Estimates, from a fitted model

Columns: ML-estimated bulk modulus [gigapascals]; ML-estimated elastic modulus [GPa]; ML-estimated heat conductivity [W m⁻¹ K⁻¹]
BaP$_6$, 26.1 39.2 2.32
Co$_2$Te$_3$ (space group Cc, #9), 73 95 4.31
BaAu1.59Ge2.41, 71 84 16.1
Ge$_2$SSb$_2$, 35.7 45.1 2.12
Zr$_4$V$_2$O$_9$, 164 206 4.64
C$_{28}$H$_{12}$F$_4$N$_4$O$_2$S$_{1.6}$Se$_{0.4}$, 13.3 16.0 2.98
Sc$_{0.18}$Zr$_{0.5}$F$_{3.82}$, 20.9 36.3 1.74
Ba$_2$SrTl$_2$(PbO$_4$)$_2$, 77 83 0.95